Machine-learning estimates, not calculations

[ML-predicted r2SCAN+rVV10] orthorhombic Nb3B4(001) deposited on cubic HfRu(110): separation work = 4.6 J/m²
[ML-predicted r2SCAN+rVV10] cubic LuRh2(111) deposited on cubic SrSe(100) (remark: this method failed a lab check: work of separation): separation work = 1.4 J/m²